# Approximate values from a learned model for materials that may not exist

ML-HSE06 run on Se10H10GaBr5N2 (P-1) finished: predicted band-gap energy = 2.31 eV
ML-HSE06 run on BaY3CuTe3S3 (Pmc21) finished: predicted band-gap energy = 1.27 eV
ML-HSE06 run on KRbGeO3 (P-1, #2) finished: predicted band-gap energy = 4.91 eV
ML-HSE06 run on Ra3TeO6 (C2/m, #12) finished: predicted band-gap energy = 4.50 eV
ML-HSE06 run on RbMg4Bi2As (P4/mmm) finished: predicted band-gap energy = 1.06 eV
ML-HSE06 run on Nb35ReN18 (Cm) finished: predicted band-gap energy = 0.00 eV
ML-HSE06 run on C24H20N2O10 (P1) finished: predicted band-gap energy = 3.33 eV
ML-HSE06 run on Rb2TlBiF6 (P21/c, #14) finished: predicted band-gap energy = 4.56 eV
ML-HSE06 run on Cr(NH3)2F3 (C2/m, #12) finished: predicted band-gap energy = 5.36 eV
ML-HSE06 run on Cu4YbFeO6 (C2, #5) finished: predicted band-gap energy = 1.76 eV
ML-HSE06 run on ZrNbN2 (P4/mmm) finished: predicted band-gap energy = 0.00 eV
ML-HSE06 run on C12H20Cl2N2OPt (P-1, #2) finished: predicted band-gap energy = 4.10 eV
ML-HSE06 run on LiHfZrInF12 (C2, #5) finished: predicted band-gap energy = 8.24 eV
ML-HSE06 run on Sr2Yb3In4AuO14 (P-1, #2) finished: predicted band-gap energy = 3.61 eV
ML-HSE06 run on NaGa5S8 (C2) finished: predicted band-gap energy = 2.89 eV
ML-HSE06 run on K3NdY2S6 (C2/m, #12) (remark: 4f levels left out) finished: predicted band-gap energy = 3.27 eV
ML-HSE06 run on Mg12TeS22 (P-3, #147) finished: predicted band-gap energy = 2.71 eV
ML-HSE06 run on BaNiUS3 (Cmcm, #63) finished: predicted band-gap energy = 0.65 eV
ML-HSE06+D3 run on NaSc2Si2IrSe8 (C2, #5) finished: predicted band-gap energy = 2.08 eV
ML-HSE06 run on Cs8CrO5(N3)3F (P1, #1) finished: predicted band-gap energy = 1.61 eV
ML-HSE06 run on LiInS2 (P-4m2, #115) finished: predicted band-gap energy = 2.99 eV
ML-HSE06 run on NaCoAlF6 (Cm, #8) finished: predicted band-gap energy = 5.21 eV
ML-HSE06 run on Tm2W3O12 (Pba2, #32) (remark: 4f levels left out) finished: predicted band-gap energy = 5.87 eV
ML-HSE06 run on ErLuO2(O2) (Cm, #8) (remark: 4f levels left out) finished: predicted band-gap energy = 5.96 eV